Machine-learning estimates, not calculations

{"formula": "InGaZnO4", "sg": "P2/m", "case": "first-neighbour pair formed by a single Hf atom replacing In and Ta on the Zn sublattice, an ordered alloy", "xc": "ML-predicted HSE06", "pair binding energy (Hf_In(+1) + Ta_Zn(+1) → Hf_In–Ta_Zn(+2)) [eV]": -0.08}
{"formula": "4H-SiC", "sg": "P63mc", "case": "Pt_Si-Be_i complex", "xc": "ML-HSE06", "binding energy (positive if they attract) (Fermi level at the conduction band's bottom) [eV]": 2.04}
{"formula": "bixbyite In2O3", "sg": "Ia-3", "case": "complex of Mo replacing an In atom and a Mn_i interstitial", "xc": "ML-predicted HSE06", "pair binding energy (Mo_In(+3) + Mn_i(+3) → Mo_In–Mn_i(+6)) [eV]": -2.82}
{"formula": "zinc-blende InP", "case": "Ni_In-V_In pair [-2]", "xc": "ML-r2SCAN", "migration barrier [eV]": 2.08}
{"formula": "α-Al2O3", "case": "complex of an Y_Al substitution and an extra, interstitial Be atom", "xc": "ML-estimated HSE06", "remark": "shallow levels aren't counted", "thermodynamic 0/-1 level above the valence band [eV]": 8.03}
{"formula": "rhombohedral LaAlO3", "sg": "R-3c", "case": "As_La-V_Al complex", "xc": "ML-estimated HSE06", "binding energy when E_F lies at the conduction band's bottom [eV]": -1.32}
{"formula": "monoclinic ZrO2", "sg": "P21/c", "case": "Nb on Zr's site next to W on Zr's site", "xc": "ML-estimated HSE06", "remark": "shallow levels aren't counted", "+1/0 charge-state transition energy above the VBM [eV]": 3.78}
{"formula": "c-Si", "case": "S_Si-Mn_i pair", "xc": "ML-estimated HSE06", "remark": "shallow levels aren't counted", "+2/+1 thermodynamic level below the CBM [eV]": 1.02}
{"formula": "HfSiO4", "sg": "I41/amd", "case": "F_i defect directly beside Nb at a site normally held by Hf", "xc": "ML-predicted HSE06", "binding energy (attraction positive) for Nb_Hf(+1) + F_i(+1) → Nb_Hf–F_i(+2) [eV]": -0.45}
{"formula": "CuAu-I ordered InGaAs2", "case": "one Cl atom in place of a host As atom paired with Hf at a site normally held by Ga at nearest-neighbour distance, an ordered alloy", "xc": "ML-estimated HSE06", "E_B (neutral) [eV]": 0.44}
{"formula": "TaN", "case": "Se substituting N and migrating via a N vacancy, WC-type", "xc": "surrogate r2SCAN", "kinetic barrier to long-range diffusion [eV]": 5.18}
{"formula": "hexagonal La2O3", "case": "F at a site normally held by O paired with substitutional Cu on the La site at nearest-neighbour distance", "xc": "ML-estimated HSE06", "binding energy in the neutral charge state [eV]": 4.1}
{"formula": "2H-WSe2", "sg": "P63/mmc", "case": "H_i defect and a single K interstitial side by side", "xc": "surrogate HSE06", "remark": "shallow levels aren't counted", "+1/0 thermodynamic level (from VBM) [eV]": 1.26}
{"formula": "germanium", "case": "Ge-site P with an adjacent Ge vacancy carrying total charge -1", "xc": "estimated r2SCAN", "rate-limiting migration barrier [eV]": 1.52}
{"formula": "α-quartz SiO2", "case": "interstitial K atom directly beside an extra Na atom between lattice sites", "xc": "surrogate HSE06", "binding energy (positive if they attract) (Fermi level at the valence band's top) [eV]": -0.96}
{"formula": "beta-Si3N4", "sg": "P63/m", "case": "substitutional carbon on the nitrogen sublattice next to a rhenium atom occupying a silicon site", "xc": "ML-predicted HSE06", "defect-pair binding energy for C_N(0) + Re_Si(+1) → C_N–Re_Si(+1) [eV]": 1.25}
{"formula": "zinc-blende GaAs", "sg": "F-43m", "case": "Fe on Ga's site next to interstitial As", "xc": "surrogate HSE06", "energy lowering upon pairing, Fe_Ga(-1) + As_i(+1) → Fe_Ga–As_i(0) [eV]": 1.09}
{"formula": "monoclinic HfO2", "case": "substitutional Ti on the Hf site with Nb occupying one Hf site as its nearest neighbour", "xc": "surrogate HSE06", "remark": "shallow levels aren't counted", "E(-1/-2) − E_VBM [eV]": 4.77}
{"formula": "alpha-quartz GeO2", "sg": "P3121", "case": "Al_Ge-Nb_Ge complex", "xc": "ML-estimated HSE06", "remark": "shallow levels aren't counted", "thermodynamic +1/0 level above the valence band [eV]": 0.8}
{"formula": "bulk 2H-WS2", "case": "substitutional carbon on the sulfur sublattice paired with magnesium in place of one tungsten atom", "xc": "surrogate HSE06", "energy lowering upon pairing, C_S(-1) + Mg_W(-2) → C_S–Mg_W(-3) [eV]": -0.38}
{"formula": "wurtzite GaN", "case": "Ga vacancy next to interstitial Be", "xc": "ML-estimated HSE06", "binding energy for v_Ga(0) + Be_i(+2) → v_Ga–Be_i(+2) [eV]": 2.1}
{"formula": "cubic BN", "case": "Cd occupying one B site next to a single Ni interstitial", "xc": "surrogate HSE06", "binding energy associated with Cd_B(0) + Ni_i(+1) → Cd_B–Ni_i(+1) [eV]": 2.02}
{"formula": "wurtzite AlN", "case": "single La atom replacing Al in the first coordination shell of Te at a site normally held by N", "xc": "estimated HSE06", "fixed-charge binding energy (q = +1) [eV]": 0.37}
{"formula": "tetragonal SrTiO3", "case": "substitutional Mn on the Ti site paired with one Ga atom in place of a host Sr atom at nearest-neighbour distance", "xc": "ML-predicted HSE06", "remark": "shallow levels aren't counted", "ε(+3/+2) − E_V [eV]": 0.49}